Approximate values from a learned model for real and hypothetical materials.

Q: What does ML-HSE06 + SOC give for InAs1−xSbx (x = 0.0625)/ZnxCd1−xTe (x = 0.9375), pseudomorphic on InAs(001) (remark: this method failed a lab check)?
A: The valence band offset Ev(InAs0.9375Sb0.0625) − Ev(Zn0.9375Cd0.0625Te) is 0.2 eV.